Estimated by a model fitted to DFT

| Crystal | Space group | System | Method | Migration barrier [eV] |
|---|---|---|---|---|
| AlN | P6_3mc, no. 186 | vacancy-mediated As diffusion on the Al sublattice, wurtzite, -3 charge state | ML-HSE06 | 2.73 |
| Ga2O3 | C2/m | Lu migration by the interstitial mechanism, β-phase, charge +3 | ML-r2SCAN | 1.24 |
| LiTaO3 | R3c, no. 161 | Ga diffusing interstitially, rhombohedral, +1 charge state | estimated r2SCAN | 1.06 |
| ZrO2 | P2_1/c, no. 14 | Fe diffusing interstitially, monoclinic, +1 charge state | estimated HSE06 | 2.74 |
| CaF2 | Fm-3m, no. 225 | Ga diffusing interstitially, fluorite-type, -1 charge state | ML-predicted HSE06 | 0.74 |
| YF3 | Pnma, no. 62 | Ge diffusing interstitially, orthorhombic, neutral | estimated r2SCAN | 0.69 |
| SnO | P4/nmm, no. 129 | Y diffusing interstitially, tetragonal, +3 charge state | ML-predicted r2SCAN | 1 |
| ZnSe | F-43m, no. 216 | S diffusing interstitially, zinc-blende, -2 charge state | ML-HSE06 | 1.17 |
| WS2 | P6_3/mmc, no. 194 | F diffusing interstitially, bulk 2H, +1 charge state | ML-predicted r2SCAN | 1.31 |
| SrTiO3 | I4/mcm, no. 140 | Cd diffusing interstitially, tetragonal, +2 charge state | estimated HSE06 | 1 |
| Nb | Im-3m, no. 229 | vacancy-mediated Ge diffusion on the Nb sublattice, bcc | surrogate r2SCAN | 1 |
| Y2O3 | Ia-3, no. 206 | vacancy-mediated K diffusion on the Y sublattice, bixbyite, -5 charge state | estimated HSE06 | 2.46 |
| ZrN | Fm-3m, no. 225 | vacancy-mediated Zn diffusion on the Zr sublattice, rock-salt | ML-estimated r2SCAN | 3.45 |
| Sc2O3 | Ia-3 | N migration by the interstitial mechanism, bixbyite, charge +1 | ML-predicted r2SCAN | 1.63 |
| Al2O3 | R-3c, no. 167 | Ag diffusing interstitially, corundum, neutral | ML-predicted HSE06 | 1.32 |
| TiN | Fm-3m, no. 225 | vacancy-mediated Sn diffusion on the N sublattice, rock-salt | estimated r2SCAN | 4.07 |